* Co3NiSi4 (R3): ML-r²SCAN spin polarisation at Fermi level 8 %
* MnFeNiIn (F-43m): ML-r²SCAN spin polarisation at Fermi level -20 %